{"compound": "amorphous Zn47S29Hf16Sn8 oxide", "method": "ML-r²SCAN", "remark": "a learned potential made the glass", "static relative permittivity ε_r": 10.8}
{"compound": "monolayer WSSe (S side down) on Au(111)", "method": "ML-r²SCAN+rVV10 with HSE06 band edges", "remark": "this method failed a lab check", "electron Schottky barrier [eV]": 0.62}
{"compound": "BeZnTe2", "space_group": "R3m", "method": "ML-r²SCAN+rVV10", "G [GPa]": 31.6}
{"compound": "melt-quenched amorphous tin-silicon-tellurium (6 at.% Sn, 31 at.% Si and 63 at.% Te)", "method": "ML-r²SCAN", "remark": "a learned potential made the glass", "static relative permittivity ε_r": 13.4}
{"compound": "hexagonal Ba4Nb2O9", "space_group": "P63/m", "system": "F on the O site, at the defect's most favorable μ limit", "method": "ML-r²SCAN with HSE06 band edges", "remark": "further charges may be stable", "midgap formation energy [eV]": -0.41}
{"compound": "cubic MgO(100) on a cubic MgSe2(100) substrate", "method": "ML-r²SCAN+rVV10 with HSE06 band edges", "E_v(MgO) - E_v(MgSe2) [eV]": -0.50}
{"compound": "triclinic AgSnF6(001) surface", "space_group": "P-1", "system": "from the bulk band edges", "method": "ML-r²SCAN", "ionization energy [eV]": 9.30}
{"compound": "orthorhombic Zn5Fe5B4", "space_group": "Fmmm", "method": "ML-r²SCAN, quasi-harmonic to first order", "direction-averaged linear expansion coefficient α_L(300 K) computed with the r2SCAN functional [×10⁻⁶ K⁻¹]": 12.4}